Q: What does ML-r2SCAN give for a (100)-oriented surface of monoclinic SrMn2Bi2 in P21/m (from the bulk band edges)?
A: The ionization potential (IP) is 3.23 eV.

Task: estimate the ML-r2SCAN+rVV10 result for amorphous Sr63In37 oxide (remark: a learned potential made the glass).
Answer: mass density (ρ) 5.26 g/cm³

Task: estimate the ML-r2SCAN result for Mg5Rh4Ag in P4/mmm.
Answer: predicted band gap Eg 0.00 eV

Q: What does ML-r2SCAN give for orthorhombic Ca2TmTaO6 in Imm2?
A: The hole effective mass mh* is 2.09 m0.

Task: estimate the ML-r2SCAN+rVV10 with HSE06 band edges result for monolayer Bi2Te3 on Ru(0001) (remark: this method failed a lab check).
Answer: Schottky barrier Φn -0.72 eV

Task: estimate the ML-r2SCAN result for the a-ZrO2/largely disordered CoTa interface (remark: a learned potential made the glass; this method failed a lab check).
Answer: eWF 3.84 eV

Task: estimate the ML-r2SCAN result for monoclinic Ca3Y9Ge6P2 in P21/c.
Answer: predicted band gap Eg 0.00 eV

Task: estimate the ML-HSE06 result for monoclinic Ta2Nb2SiTe8 in C2/m.
Answer: predicted band gap Eg 0.00 eV

Q: What does ML-r2SCAN+rVV10 give for the (100) surface of Sb3AsS6 in Cmc21?
A: The ionization potential (IP) is 5.92 eV.

Task: estimate the ML-r2SCAN+rVV10 result for an Os(0001) coating on SiO2(111) (α-cristobalite structure) (remark: this method failed a lab check).
Answer: interfacial work of separation 0.80 J/m²

Task: estimate the ML-r2SCAN result for orthorhombic Pt3Ga2 in Pnma (remark: without LO-TO splitting).
Answer: ω_max(Γ) 237 cm^-1

Q: What does ML-r2SCAN give for monoclinic BaZn2Al2N4 in Cm (temp. 300 K)?
A: The lattice thermal conductivity κl in the absence of isotopic disorder is 10.0 W m-1 K-1.

Q: What does ML-r2SCAN give for orthorhombic CuAgCSe3 in Pmmn?
A: The predicted band gap Eg is 0.36 eV.

Q: What does an ML model of a dielectric-dependent hybrid + spin-orbit coupling give for La0.5Bi0.5Al0.75Sc0.25O3/SrTiO3 on SrTiO3(001) (remark: this method failed a lab check)?
A: The valence-band offset (La0.5Bi0.5Al0.75Sc0.25O3 minus SrTiO3) is 0.10 eV.

Q: What does an ML model of a dielectric-dependent hybrid + spin-orbit coupling give for a β-Al0.75In0.5Ga0.75O3/β-Al1.5Ga0.5O3 heterostructure on a (−201) β-Al0.25In0.25Ga1.5O3 substrate (remark: this method failed a lab check)?
A: The valence-band offset (β-Al0.75In0.5Ga0.75O3 minus β-Al1.5Ga0.5O3) is 0.59 eV.

Task: estimate the ML-r2SCAN result for the (011) surface of UCrB4 in Pbam.
Answer: surface energy per unit area 2.84 J/m²